formula, space group, functional, highest plasma frequency [eV]
FeNi2Zn, Pmma, ML-r²SCAN, 6.01